Estimated by a model fitted to DFT

PaAs(100) on SrSnO$_3$(010) | ML-estimated r2SCAN+rVV10 (remark: this method failed a lab check: work of separation) | work of interfacial separation 2.97 J m⁻²
interface between CuPd(110) and OsO$_2$(110) | ML-estimated r2SCAN+rVV10 (remark: this method has passed no lab check, and failed one on pairs that react) | work of separation (WoS) 1.87 J m⁻²
hexagonal NbN(10$\bar{1}$0) on SnNb$_2$O$_6$(100) | ML-estimated r2SCAN+rVV10 (remark: this method failed a lab check: work of separation) | work of interfacial separation 0.37 J m⁻²
TaRu(101) on CdTe(111)A | ML-estimated r2SCAN+rVV10 (remark: this method failed a lab check: work of separation) | work of interfacial separation 1.64 J m⁻²
hexagonal Co(0001) on Hf$_2$Si(101) | ML-estimated r2SCAN+rVV10 | work of interfacial separation 3.77 J m⁻²
Im-3m Nb(110) on P213 OsSi(100) | ML-estimated r2SCAN+rVV10 (remark: this method failed a lab check: work of separation) | work of interfacial separation 5.25 J m⁻²
Ta$_2$C(01$\bar{1}$1) on Pt$_2$Ge(11$\bar{2}$1) | ML-estimated r2SCAN+rVV10 | work of interfacial separation 3.8 J m⁻²
Rh(001) on Hf-ended HfB2(0001) (aluminium diboride structure) | ML-estimated r2SCAN+rVV10 (remark: this method has passed no lab check, and failed one on pairs that react) | work of separation (WoS) 6.61 J m⁻²